Values estimated by a neural network for materials that may not exist:

At the ML-r2SCAN+rVV10 level, a neutral Ni vacancy in AgNiAl2Te4 (I-4) shows a change in net spin moment caused by a single vacancy of 0.428 μ_B.
According to ML-r2SCAN+rVV10, a neutral vacancy on the Te sublattice in cubic Ce4Bi3Te (Pm-3m) has a change in net spin moment caused by a single vacancy of 0.325 μ_B.